Estimates for ideal, clean interfaces

At the ML-predicted r2SCAN+rVV10 level, a Pd(100)/Co2FeAl(110) junction shows a work of separation of 4.47 J/m². At the ML-predicted r2SCAN+rVV10 level, a NbSi2(0001)/BaMoO3(100) junction shows a work of separation of 2.61 J/m². According to ML-predicted r2SCAN+rVV10, a Bi(0001)/YP(100) junction has a work of separation of 0.59 J/m². At the ML-predicted r2SCAN+rVV10 level, an AlB2(10-11)/ZrTe3(001) junction shows a work of separation of 0.6 J/m². At the ML-predicted r2SCAN+rVV10 level, an Al(110)/Ca3VN3(001) junction (remark: this method failed a lab check: work of separation) shows a work of separation of 1.48 J/m². At the ML-predicted r2SCAN+rVV10 level, a trigonal SiO2(10-10)/CaCO3(10-14) junction shows a work of separation of 2.04 J/m². At the ML-predicted r2SCAN+rVV10 level, a NiGe(011)/Ni2In3(10-10) junction shows a work of separation of 2.66 J/m². According to ML-predicted r2SCAN+rVV10, a SrBiO3(10-1)/LaYO3(100) junction has a work of separation of 2.03 J/m². According to ML-predicted r2SCAN+rVV10, a TaAs(001)/Rb2TeCl6(100) junction (remark: this method failed a lab check: work of separation) has a work of separation of 0.5 J/m². According to ML-predicted r2SCAN+rVV10, F-43m CdTe(110) on R-3m Ba3V2O8(01-12) has a work of separation of 0.39 J/m². At the ML-predicted r2SCAN+rVV10 level, a SrNbO3(101)/Ag2F(10-10) junction shows a work of separation of 2.2 J/m². At the ML-predicted r2SCAN+rVV10 level, an YPt3(110)/NbSe3(001) junction shows a work of separation of 2.11 J/m².